A fitted model's guesses for possibly hypothetical materials.

ML-DFT (r2SCAN) run on Nb2Fe (I4/mmm, #139) finished: plasmonic quality −ε1/ε2 at 633 nm = 0.12
ML-DFT (r2SCAN) run on Pd3InTe (P21/m, #11) finished: plasmonic quality −ε1/ε2 at 633 nm = 0.24
ML-DFT (r2SCAN) run on Ba3Zn2Ga4 (P-6m2, #187) finished: plasmonic quality −ε1/ε2 at 633 nm = 0.27
ML-DFT (r2SCAN) run on ErMg2InBi3 (Cm) finished: plasmonic quality −ε1/ε2 at 633 nm = 0.01
ML-DFT (r2SCAN) run on LaMg2Al (Pmmm) finished: plasmonic quality −ε1/ε2 at 633 nm = 0.33
ML-DFT (r2SCAN) run on LiZn5F12 (Imm2) finished: plasmonic quality −ε1/ε2 at 633 nm = 0.05
ML-DFT (r2SCAN) run on Sr2Os2Ag (Immm, #71) finished: plasmonic quality −ε1/ε2 at 633 nm = 0.04
ML-DFT (r2SCAN) run on Zr5ZnRh6 (Pn-3) finished: plasmonic quality −ε1/ε2 at 633 nm = 0.02
ML-DFT (r2SCAN) run on Ni7Pd (P-6m2, #187) finished: plasmonic quality −ε1/ε2 at 633 nm = 0.71
ML-DFT (r2SCAN) run on CaGa7Mg5 (Imm2, #44) finished: plasmonic quality −ε1/ε2 at 633 nm = 0.82
ML-DFT (r2SCAN) run on Ca2O7 (Cmcm) finished: plasmonic quality −ε1/ε2 at 633 nm = 0.16
ML-DFT (r2SCAN) run on Pt2Bi3 (P1, #1) finished: plasmonic quality −ε1/ε2 at 633 nm = 0.20
ML-DFT (r2SCAN) run on Hf12Fe3NiO2 (R-3, #148) finished: plasmonic quality −ε1/ε2 at 633 nm = 0.00
ML-DFT (r2SCAN) run on Sr6Mg3Ni4Sn18Pt9 (P-3m1) finished: plasmonic quality −ε1/ε2 at 633 nm = 0.09
ML-DFT (r2SCAN) run on CaRhAl3 (I4mm, #107) finished: plasmonic quality −ε1/ε2 at 633 nm = 1.12
ML-DFT (r2SCAN) run on Pt5B3 (I4/mcm) finished: plasmonic quality −ε1/ε2 at 633 nm = 0.08
ML-DFT (r2SCAN) run on CaPdZn4 (P21/m, #11) finished: plasmonic quality −ε1/ε2 at 633 nm = 1.23
ML-DFT (r2SCAN) run on CaMg2In6Cu15 (P4/mmm, #123) finished: plasmonic quality −ε1/ε2 at 633 nm = 0.81
ML-DFT (r2SCAN) run on CaY2Co2Al7 (R-3m, #166) finished: plasmonic quality −ε1/ε2 at 633 nm = 0.03
ML-DFT (r2SCAN) run on Ta3W2Ir (P4/mmm, #123) finished: plasmonic quality −ε1/ε2 at 633 nm = 0.16
ML-DFT (r2SCAN) run on La3Pt4Zn2 (C2/m, #12) finished: plasmonic quality −ε1/ε2 at 633 nm = 0.10
ML-r2SCAN+rVV10 run on Sc3SeS2 (P-3m1, #164) finished: plasmonic quality −ε1/ε2 at 633 nm = 1.94
ML-DFT (r2SCAN) run on CaPtGa2 (Cmmm, #65) finished: plasmonic quality −ε1/ε2 at 633 nm = 0.60
ML-DFT (r2SCAN) run on InGe3 (P21/m, #11) finished: plasmonic quality −ε1/ε2 at 633 nm = 0.03